These calculated values have been blurred a little, so none is exact.

Property: association energy (As_Si^- + C_O^0 -> (As_Si–C_O)^-, isolated defects minus complex); system: the As_Si–C_O complex in low quartz (silica) (remark: As_Si–C_O can rearrange into a lower defect); approximate PBE0 value: about 2.73 eV.
Checked the approximate HSE06 segregation energy relative to bulk silicon for GaP on Si(001) with Be incorporated on Si sites at the interface (1.69×10¹⁴ per cm²) and got about -1.13 eV.
Approximate r²SCAN+rVV10 with HSE06 band edges predicts the ΦBp for CaO(100) (Fm-3m) with a PdCu3(100) (Pm-3m) overlayer (remark: this method failed a lab check: a barrier's change between two metals on one substrate) to be about 2.27 eV.
Property: work of separation; system: In2Si2O7(110) (C2/m) on C(111) (Fd-3m); approximate r²SCAN+rVV10 value: about 3.67 J/m2.
The approximate r2SCAN value of the migration barrier for 3D diffusion for He hopping between interstitial positions in fluorite-type cobalt disilicide is about 3.24 eV.
The approximate HSE06 association energy (EF at midgap, isolated defects minus complex) for Be on Al's site next to S on N's site in wurtzite AlN (P63mc) is about 1.5 eV.
The table lists the approximate r2SCAN metastable (6+/5+) charge transition level above the VBM for the C_O–Ge_In complex in c-indium oxide (remark: the host may rearrange around C_O–Ge_In(+5); C_O–Ge_In(+5) may not be converged) as -0.21 eV.
Turning to the As_Si–C_O complex in quartz (silica) (P3221) (remark: As_Si–C_O(-3) has rearranged away from the named sites; the host may rearrange around As_Si–C_O(-3); As_Si–C_O(-3) may not be converged; As_Si–C_O can rearrange into a lower defect), the approximate HSE06 (−/3−) charge transition level above the VBM amounts to about 6.98 eV.
If approximate HSE06 is used for the Ca_Al–Li_Al complex in 2H-aluminum nitride, the resulting metastable (0/−) charge transition level below the CBM is about 4.1 eV.
The table lists the approximate HSE06 metastable (6+/5+) charge transition level above the VBM for the C_O–Sn_In complex in cubic indium oxide (remark: C_O–Sn_In(+5) may not be converged) as 0.21 eV.
As for ScS(100) (Fm-3m) on MgGeAs2(001) (I-42d) (remark: this method failed a lab check: work of separation), the work of separation with approximate r²SCAN+rVV10 comes out at 1.0 J/m2.
The approximate HSE06 (3−/4−) charge transition level above the VBM for the Li_Be–Vac_O complex in wurtzite beryllium oxide (remark: Li_Be–v_O(-3) is lower with its parts further apart; some electrons of Li_Be–v_O(-4) may be the host's own; Li_Be–v_O(-4) has rearranged away from the named sites; Li_Be–v_O(-4) may not be converged) is about 9.12 eV.
